Machine-learning estimates, not calculations

Compound  Functional  Remark  Ideal work of separation [J m⁻²]
Cu (111) in contact with polar orthorhombic hafnia-type HfO₂ (210)  estimated r²SCAN+rVV10  this method failed a lab check: a work of adhesion's change between two substrates  1.17